Approximate values from a learned model for real and hypothetical materials (not calculations)

β-Al0.75In0.5Ga0.75O3/β-(Al0.75In0.25)2O3 heterostructure (substrate: β-Ga2O3(−201)) | an ML model of a dielectric-dependent hybrid + SOC (remark: this method failed a lab check) | VBO (β-Al0.75In0.5Ga0.75O3 relative to β-Al1.5In0.5O3) 0.36 eV
Cs5BiF8 in I-4m2 | ML-r2SCAN meta-GGA | hole mass 5.0 m_0
V15SbAs64 in C2, #5 | ML-r2SCAN meta-GGA | compression modulus 62 GPa
SrGeOTe2 in P212121, #19, Sr vacancy hopping, ion charge: 2, path: the easiest | ML-r²SCAN on a learned potential's paths | migration energy 0.91 eV
CdFr4Sb2Cl12 in R-3m, #166 | ML-HSE06 hybrid DFT | optical permittivity ε_opt 3.37
InGaAs (In content 56.25%)/Zn0.5625Cd0.3125Mg0.125S0.3125Se0.6875 heterostructure (substrate: InP(001)) | ML-HSE06 + SOC (remark: this method failed a lab check) | CBO (Zn0.5625Cd0.3125Mg0.125S0.3125Se0.6875 relative to In0.5625Ga0.4375As) 0.47 eV
SrCaPb6 in P4/mmm | ML-r2SCAN meta-GGA | E_form -0.39 eV/atom
P-3m1 MgI2(0001) on Cmcm Fe3Al2Si4(001) | ML-r²SCAN+rVV10 (remark: this method failed a lab check) | ideal work of separation 0.43 J/m²
amorphous Si78Ti22 oxynitride with 26% N | ML-r2SCAN meta-GGA (remark: a learned potential made the glass) | form. energy -2.38 eV/atom
ZrNi2Si2 in contact with CdTe(001) | ML-r²SCAN with HSE06 band edges (remark: this method failed a lab check) | n-type Schottky barrier 0.56 eV
KTi2W2N5 in R-3m, (0001) surface | ML-r2SCAN meta-GGA | r²SCAN ΔE_ads(H) -0.13 eV
Zn2Ag3In2 in R3, #146 | ML-r2SCAN meta-GGA | predicted bandgap energy 0.00 eV
RuAl(110) on Sr-ended SrHfO3(101) (orthorhombic perovskite structure) | ML-r²SCAN+rVV10 with HSE06 band edges | n-type Schottky barrier 2.39 eV
melt-quenched amorphous Sb0.2Te0.43S0.37 | ML-r²SCAN+rVV10 (remark: a learned potential made the glass) | Young's modulus 19.7 GPa
Rb3CsTe2 in P-4m2, #115 | ML-r2SCAN meta-GGA | r2SCAN electronic dielectric constant 3.34
CdSTe (Te content 75%)/MgS heterostructure (substrate: ZnTe(001)) | ML-HSE06 + SOC (remark: this method failed a lab check) | VBO (CdS0.25Te0.75 relative to MgS) 1.92 eV
Au3Cu/amorphous Al2O3 | ML-r2SCAN meta-GGA (remark: a learned potential made the glass) | unrelaxed W_ad 0.66 J/m²
BiCsI4O12 in P-1, #2 | ML-r2SCAN meta-GGA | hole mass 4.7 m_0
NiSi(111) [Pnma]/InN(10-10) [P63mc] contact | ML-r²SCAN+rVV10 with HSE06 band edges (remark: this method failed a lab check) | n-type Schottky barrier -0.74 eV
TaGa2SbO8 in P-4m2, #115 | ML-r2SCAN meta-GGA | predicted bandgap energy 2.80 eV
SiSn2O6 in Pbcn, #60 | ML-r²SCAN, quasi-harmonic to first order | r2SCAN-calculated average linear thermal expansivity at T = 300 K 4.6 10⁻⁶/K
InAgSe2 in Pna21, #33, neutral Se vacancy, Se-rich regime | ML-r²SCAN+rVV10 | E_f 2.08 eV
SrCa4O5 in P3, #143 | ML-r²SCANh | predicted bandgap energy 4.93 eV
melt-quenched amorphous B0.35C0.65 (ρ = 2.356 g/cm³) | ML-r²SCAN+rVV10 (remark: a learned potential made the glass) | energy of formation from the elements 0.45 eV/atom